Values estimated by a neural network (not simulated directly):

When lanthanum orthoantimonate [C2/c] is calculated with ML-r²SCAN, the isotopically pure average lattice thermal conductivity at 300 K (r2SCAN, BTE) is 5.0 W/mK.
When K2LaLuBe2S6 [Cmcm] (at 300 K) is calculated with ML-r²SCAN, the monoisotopic lattice thermal conductivity is 1.50 W/mK.
When Nd6TeC3F10 [P21/c] (at 300 K) is calculated with ML-r²SCAN, the monoisotopic lattice thermal conductivity is 1.71 W/mK.
When CoSbO4 [P2/c] (temperature: 300) is calculated with ML-r²SCAN, the isotopically pure average lattice thermal conductivity at 300 K (r2SCAN, BTE) is 19.9 W/mK.
We ran ML-r2SCAN+rVV10 on SnSeS [C2/m] (at 300 K) and found that its monoisotopic lattice thermal conductivity is 8.5 W/mK.
We ran ML-r²SCAN on ZnRh2Se4 [Fd-3m] (at 300 K) and found that its monoisotopic lattice thermal conductivity is 15.3 W/mK.
When Mg4ZnS5 [R3m] is calculated with ML-r2SCAN+rVV10, the isotopically pure average lattice thermal conductivity at 300 K (r2SCAN, BTE) is 17.6 W/mK.
We ran ML-r2SCAN+rVV10 on In2GeSe5 [Pnma] and found that its isotopically pure average lattice thermal conductivity at 300 K (r2SCAN, BTE) is 1.26 W/mK.
We ran ML-r2SCAN+rVV10 on Ba2GeP2 [P21/c] and found that its isotopically pure average lattice thermal conductivity at 300 K (r2SCAN, BTE) is 2.30 W/mK.
We ran ML-r2SCAN+U on C2H4N2O2 [P21/c] (at 300 K) and found that its monoisotopic lattice thermal conductivity is 2.70 W/mK.
We ran ML-r2SCAN+rVV10 on Cs2In2Ag6GeTe8 [C2/m] (at 300 K) and found that its monoisotopic lattice thermal conductivity is 0.250 W/mK.
When ScSb3Te6 [R-3m] (at 300 K) is calculated with ML-r2SCAN+rVV10, the monoisotopic lattice thermal conductivity is 1.49 W/mK.
We ran ML-r²SCAN on MgF2 [Pbcn] (at 300 K) and found that its monoisotopic lattice thermal conductivity is 14.2 W/mK.
When lithium zinc antimonide [P63mc] is calculated with ML-r²SCAN, the isotopically pure average lattice thermal conductivity at 300 K (r2SCAN, BTE) is 2.04 W/mK.
When Eu3Tl6CdBr14 [P1] is calculated with ML-r²SCAN, the isotopically pure average lattice thermal conductivity at 300 K (r2SCAN, BTE) is 0.280 W/mK.
When Ba3TiGa4O12 [P-1] (at 300 K) is calculated with ML-r2SCAN+U, the monoisotopic lattice thermal conductivity is 2.05 W/mK.
When YGaSn2TeSeO12 [P4/mmm] (at 300 K) is calculated with ML-r2SCAN+U, the monoisotopic lattice thermal conductivity is 7.6 W/mK.
When Na2Ba2UO2Te4 [P-1] (at 300 K) is calculated with ML-r²SCAN, the monoisotopic lattice thermal conductivity is 0.75 W/mK.
When Mg2MnBe3Cd6Se12 [Pm] is calculated with ML-r²SCAN, the isotopically pure average lattice thermal conductivity at 300 K (r2SCAN, BTE) is 4.6 W/mK.
We ran ML-r²SCAN on Ho2Ru2O7 [Fd-3m] and found that its isotopically pure average lattice thermal conductivity at 300 K (r2SCAN, BTE) is 4.7 W/mK.
We ran ML-r²SCAN on ordered Cs0.25Rb0.75ZnF3 [R-3] (at 300 K) and found that its monoisotopic lattice thermal conductivity is 1.46 W/mK.
We ran ML-r²SCAN on TmAgW2O8 [P2/c] (at 300 K) and found that its monoisotopic lattice thermal conductivity is 1.55 W/mK.
We ran ML-r²SCAN on La3BiO6 [I41/acd] (at 300 K) and found that its monoisotopic lattice thermal conductivity is 2.52 W/mK.
We ran ML-r2SCAN+rVV10 on Mg2HgTe3 [Cc] and found that its isotopically pure average lattice thermal conductivity at 300 K (r2SCAN, BTE) is 1.18 W/mK.
We ran ML-r2SCAN+rVV10 on Cd2In3Ag3GeSe10 [I-42m] and found that its isotopically pure average lattice thermal conductivity at 300 K (r2SCAN, BTE) is 0.63 W/mK.
We ran ML-r2SCAN+rVV10 on ordered SrMg3Se3.5S0.5 [Pca21] (at 300 K) and found that its monoisotopic lattice thermal conductivity is 1.70 W/mK.
When Ba2HfWO6 [Fm-3m] (at 300 K) is calculated with ML-r2SCAN+U, the monoisotopic lattice thermal conductivity is 9.9 W/mK.
We ran ML-r²SCAN on SiBCP [R3m] (temperature: 300) and found that its isotopically pure average lattice thermal conductivity at 300 K (r2SCAN, BTE) is 323 W/mK.
When ordered SnSe1.5S0.5 [Pmmn] (at 300 K) is calculated with ML-r2SCAN+rVV10, the monoisotopic lattice thermal conductivity is 5.7 W/mK.
We ran ML-r2SCAN+rVV10 on AlSnSiAs [R3m] (temperature: 300) and found that its isotopically pure average lattice thermal conductivity at 300 K (r2SCAN, BTE) is 50 W/mK.
When Ag2MgGeTe4 [I-4] (at 300 K) is calculated with ML-r2SCAN+rVV10, the monoisotopic lattice thermal conductivity is 0.86 W/mK.
When Zr2Sn4Ta2O13 [C2] (at 300 K) is calculated with ML-r²SCAN, the monoisotopic lattice thermal conductivity is 1.56 W/mK.